Machine-learning estimates, not calculations

| Crystal | Functional | Remark | Ideal work of separation [J/m^2] |
|---|---|---|---|
| film of cubic CoSi(111) on rhombohedral AgScO2(0001) | ML-predicted r²SCAN+rVV10 | this method failed a lab check: work of separation | 2.63 |
| Cmmm BiTi8O7(010) on P63mc ZnS(10-10) [4H polytype] | ML-predicted r²SCAN+rVV10 | this method failed a lab check: work of separation | 0.83 |